Machine-learning estimates, not calculations

zinc tungstate (010)–vanadium (110) interface by surrogate r2SCAN+rVV10 (remark: this method failed a lab check: a work of adhesion's change between two substrates) -> ideal work of separation (W_sep) 2.7 J m⁻²
Fm-3m Au(110) on Im-3m Li(100) by surrogate r2SCAN+rVV10 -> separation work 2.9 J m⁻²
TiAlN2 (110) [rock salt (100)] deposited on YCu5 (0001) by surrogate r2SCAN+rVV10 -> separation work 1.8 J m⁻²
Cu3Al (001) deposited on magnesium (0001) by surrogate r2SCAN+rVV10 -> separation work 2.1 J m⁻²
P63/mmc InGaO3(11-20) on Pbam PbZrO3(001) by surrogate r2SCAN+rVV10 -> separation work 2 J m⁻²
yttrium dodecaboride (100) deposited on NbGa3 (112) by surrogate r2SCAN+rVV10 -> separation work 3.5 J m⁻²
nickel antimonide (10-11) deposited on YCuS2 (100) by surrogate r2SCAN+rVV10 (remark: this method failed a lab check: work of separation) -> separation work 1.2 J m⁻²
Pt5Se4 (001) deposited on AlInP2 (112) [zincblende (110)] by surrogate r2SCAN+rVV10 (remark: this method failed a lab check: work of separation) -> separation work 0.9 J m⁻²
silver subfluoride (10-10) deposited on strontium pyroniobate (010) by surrogate r2SCAN+rVV10 (remark: this method failed a lab check: work of separation) -> separation work 0.9 J m⁻²
BiGaO3 (001) deposited on ScAl3N4 (010) [wurtzite (11-20)] by surrogate r2SCAN+rVV10 -> separation work 2.3 J m⁻²
CoGa (110) deposited on YAg (110) by surrogate r2SCAN+rVV10 -> separation work 2.8 J m⁻²
Fm-3m TaC(100) on C2/c LaNbO4(110) by surrogate r2SCAN+rVV10 (remark: this method failed a lab check: work of separation) -> separation work 1 J m⁻²
calcium peroxide (001) deposited on AgScO2 (0001) by surrogate r2SCAN+rVV10 -> separation work 0.9 J m⁻²
Pm-3m ScAl3(111) on Cmcm SrSn(001) by surrogate r2SCAN+rVV10 -> separation work 1.3 J m⁻²
NbPd3 (112) deposited on rhombohedral alumina (0001) by surrogate r2SCAN+rVV10 (remark: this method failed a lab check: work of separation) -> separation work 1.7 J m⁻²
C2/c BiO2(111) on Fd-3m Si(111) by surrogate r2SCAN+rVV10 -> separation work 4.9 J m⁻²
strontium molybdate (001)–vanadium (110) interface by surrogate r2SCAN+rVV10 (remark: this method failed a lab check: a work of adhesion's change between two substrates) -> ideal work of separation (W_sep) 2.7 J m⁻²
terbium arsenide (100) deposited on gallium antimonide (100) by surrogate r2SCAN+rVV10 (remark: this method failed a lab check: work of separation) -> separation work 1.1 J m⁻²
BaHfN2 (001) deposited on strontium oxide (100) by surrogate r2SCAN+rVV10 -> separation work 0.5 J m⁻²
YGe3 (001) deposited on sodium sulfide (111) by surrogate r2SCAN+rVV10 (remark: this method failed a lab check: work of separation) -> separation work 0.5 J m⁻²
iron palladium (001) deposited on zirconium monosilicide (010) by surrogate r2SCAN+rVV10 -> separation work 5 J m⁻²
Co2FeAl (100) deposited on copper tantalum telluride (100) by surrogate r2SCAN+rVV10 (remark: this method failed a lab check: work of separation) -> separation work 2.2 J m⁻²
cobalt aluminate (110) deposited on lanthanum ferrite (100) by surrogate r2SCAN+rVV10 -> separation work 3.1 J m⁻²
rubidium iodide (110) deposited on Sr3BiN (110) by surrogate r2SCAN+rVV10 -> separation work 0.6 J m⁻²
yttrium orthovanadate (100) deposited on Ge2As2Te5 (0001) by surrogate r2SCAN+rVV10 -> separation work 0.3 J m⁻²
gold (111) deposited on Nb5N6 (0001) by surrogate r2SCAN+rVV10 -> separation work 2.4 J m⁻²
Ni3Sn4 (100) deposited on bismuth oxychloride (001) by surrogate r2SCAN+rVV10 (remark: this method failed a lab check: work of separation) -> separation work 0.9 J m⁻²
Pm-3m ScRh3(100) on Im-3m Li(100) by surrogate r2SCAN+rVV10 -> separation work 3 J m⁻²
P4/mmm FePt(100) on Pnma CaTiO3(010) by surrogate r2SCAN+rVV10 (remark: this method failed a lab check: work of separation) -> separation work 2.3 J m⁻²
C2/m TaAs2(10-1) on P-3m1 CaMg2N2(10-11) by surrogate r2SCAN+rVV10 (remark: this method failed a lab check: work of separation) -> separation work 0.8 J m⁻²
NiMnSb (111) deposited on zirconium disilicide (021) by surrogate r2SCAN+rVV10 -> separation work 2.8 J m⁻²
tungsten diselenide (0001) deposited on rhombohedral barium titanate (11-20) by surrogate r2SCAN+rVV10 -> separation work 0.3 J m⁻²